Estimates for ideal, clean interfaces

ML-predicted r²SCAN+rVV10 gives cubic Ir(111) on cubic SiC2N4(110) (remark: this method failed a lab check: work of separation) an interface separation energy of 0.64 J/m^2. ML-predicted r²SCAN+rVV10 predicts that cubic ScAl3(100) on tetragonal SrNb4O6(001) has an interface separation energy of 1.97 J/m^2.